Machine-learning estimates, not calculations

At the ML-estimated HSE06 level, zinc at a gallium site beside potassium substituting for gallium in cubic GaP shows an equilibrium binding energy at mid-gap of -0.38 eV.

At the surrogate HSE06 level, a Cr_i interstitial beside magnesium in place of one silicon atom in β-Si3N4 shows a complex binding energy for total charge -2 of 0.5 eV.

According to surrogate HSE06, the C_Si-Cl_i complex in 4H-SiC has an energy released by the reaction C_Si(0) + Cl_i(-1) → C_Si–Cl_i(-1) of 0.92 eV.

According to ML-estimated HSE06, F on O's site next to Mn on Ga's site in β-Ga2O3 has a binding energy of the complex formed via F_O(+1) + Mn_Ga(-1) → F_O–Mn_Ga(0) of 0.63 eV.

According to ML-predicted HSE06, a vacancy on the W site beside substitutional In on the W sublattice in 2H-WSe2 [P63/mmc] has an association energy for In_W(-1) + v_W(-1) → In_W–v_W(-2) of 0.77 eV.

At the estimated HSE06 level, the Re_Hf-Cu_i pair in monoclinic HfO2 [P21/c] shows a charge-conserving binding energy for Re_Hf(+2) + Cu_i(+2) → Re_Hf–Cu_i(+4) of -0.58 eV.

At the surrogate HSE06 level, Zn at a Ga site beside Ge on the Ga site in zinc-blende GaAs shows a E_B (neutral) of 1.64 eV.

At the ML-estimated HSE06 level, the Te_N-Ti_Ga complex in wurtzite GaN [P63mc] shows a binding energy (positive if they attract) (Te_N(+1) + Ti_Ga(+1) → Te_N–Ti_Ga(+2)) of -0.25 eV.